Approximate values from a learned model for real and hypothetical materials:

Calculations on the In0.1875Ga0.8125As0.5P0.5/Hg0.5625Cd0.4375S0.5625Se0.4375 heterojunction, pseudomorphic on Ge(110) with ML-HSE06 + SOC (remark: this method failed a lab check) yield a valence band discontinuity ΔEv (positive if higher in In0.1875Ga0.8125As0.5P0.5) of 0.17 eV.
With ML-r²SCAN+rVV10 with HSE06 band edges, we obtain for the monolayer MoSe2/Pt (100) interface (remark: this method failed a lab check) a ΦBn of 0.99 eV.
With ML-r²SCAN+rVV10, we obtain for Fm-3m HgF2(111) on Fm-3m PbF2(111) (remark: this method failed a lab check) a work per unit area to separate the interface into two free surfaces of 0.93 J m⁻².
With ML-HSE06, we obtain for B23C18N23 (space group Cm) a predicted VBM–CBM gap of 1.26 eV.
With ML-HSE06, we obtain for a neutral oxygen-site vacancy (V_O) in calcium cadmium oxide CaCd2O3 (space group #36) (at the O-rich extreme) a defect formation energy of 3.18 eV.
Calculations on MoRhB4 (space group Pmmn) with ML-PBEsol yield a resistivity ρ at 300 K of 15.1 μΩ·cm.
Calculations on a (010) slab of potassium lanthanum tin telluride KLaSnTe4 (space group #6) with ML-r2SCAN yield an ionisation energy of 4.99 eV.
With ML-r2SCAN, we obtain for the indium molybdenum oxide InMoO3 (space group #11) an effective hole mass of 2.51 m₀.
With ML-PBEsol + SOC, we obtain for La2Cu7 intermetallic (space group #123) a resistivity ρ at 300 K of 44.3 μΩ·cm.
Calculations on Sc4Al20Ag3Sn (space group P1) with ML-r2SCAN yield an intraband plasma frequency of 3.83 eV.
Calculations on crystalline WAlC2/amorphous SiO2 with ML-r2SCAN (remark: a learned potential made the glass) yield a work of separation W_sep without relaxation of 0.99 J m⁻².
Calculations on amorphous Sb41In34Te25 with ML-r²SCAN+rVV10 (remark: a learned potential made the glass) yield an E-modulus of 33.9 GPa.
With ML-r2SCAN, we obtain for the lanthanum niobium oxide LaNb3O8 (space group #3) (calculated at 300 K) a lattice thermal conductivity without isotope scattering of 3.06 W/mK.
With ML-HSE06, we obtain for Br2Cl4OsTl2 (space group #12) a predicted VBM–CBM gap of 1.43 eV.
With ML-r2SCAN, we obtain for the potassium europium nickel sulfide KEuNiS3 (space group #19) a predicted VBM–CBM gap of 0.00 eV.
Calculations on LiAlSi (space group F-43m) with ML-HSE06 yield an ε_inf of 12.6.
Calculations on C11H13FBr2O5Se (space group #2) with ML-r²SCAN+rVV10 yield an effective hole mass of 7.1 m₀.
Calculations on a neutral Rb vacancy in Rb6NiF12 (space group R-3) (Rb-rich) with ML-r²SCAN+rVV10 yield a defect formation energy of 5.86 eV.
With ML-r2SCAN, we obtain for Ag6PtIn (space group Pm-3) a bulk modulus B of 115 GPa.
With ML-HSE06, we obtain for the osmium tin oxide OsSn2O6 (space group #15) (remark: without LO-TO splitting) a highest Γ-point phonon frequency of 830 1/cm.
Calculations on a film of monoclinic Pt6Si5 (001) on hexagonal SrAgP (10-10) with ML-r²SCAN+rVV10 (remark: this method failed a lab check) yield a work per unit area to separate the interface into two free surfaces of 1.68 J m⁻².
Calculations on CaSnS2 (space group R-3m) with ML-HSE06 yield a predicted VBM–CBM gap of 1.80 eV.
With ML-r2SCAN, we obtain for a (103) slab of palladium antimonide Pd8Sb (space group #139) a surface formation energy of 1.51 J m⁻².
Calculations on a (010) slab of scandium vanadium oxide Sc2V4O9 (space group #13) (from the bulk band edges) with ML-HSE06 yield an ionisation energy of 5.77 eV.
With ML-r²SCAN with HSE06's shift, we obtain for amorphous N52Ti48 oxide (remark: a learned potential made the glass; this method failed a lab check) a predicted optical band gap (Tauc) of 3.88 eV.
Calculations on non-crystalline Zn0.7Sn0.19Ga0.11O1.245 with ML-r²SCAN+rVV10 (remark: a learned potential made the glass) yield a dens. of 5.84 g/cc.
Calculations on the (100) surface of GaCoO3 (space group C2/m) (from the bulk band edges) with ML-r2SCAN yield an ionisation energy of 6.21 eV.
Calculations on amorphous Fe57B25Zr18 with ML-r2SCAN (remark: a learned potential made the glass) yield a dens. of 7.01 g/cc.
With ML-r2SCAN, we obtain for a (112) slab of UFeGa5 intermetallic (space group #123) an E_vac − EF of 4.01 eV.
Calculations on a (11-20) slab of ordered Hg0.8Cd0.2Se (space group #156) with ML-r²SCAN+rVV10 yield a surface formation energy of 0.30 J m⁻².
Calculations on the (100) surface of Eu3Ge2As4 (space group P21/c) with an ML model of the study of adsorption in HSE06 (starting from r²SCAN's structures) yield an adsorption energy E_ads of H at the HSE06 level of 0.03 eV.
Calculations on La4N2TeS2 (space group C2/m) with ML-HSE06 yield a predicted VBM–CBM gap of 1.46 eV.